Properties predicted by machine learning for known or invented materials (not simulated directly):

We ran ML-r2SCAN+rVV10 on YOF (space group P4/nmm) and found that its formation energy is -3.92 eV/atom.
When Sb3Nb on a-SiO2 is calculated with ML-DFT-r2SCAN (remark: a learned potential made the glass; this method failed a lab check), the effective work function is 4.44 eV.
When Ti6Ru7Mn (10-10) (space group R-3) is calculated with ML-DFT-r2SCAN, the surface energy is 2.92 J/m2.
We ran ML-r2SCAN with HSE06 band edges on Cd on Na's site in NaBaMgGeN3 (space group C2/m) (remark: further charges may be stable) and found that its transition level above valence band (+1/0) is 2.76 eV.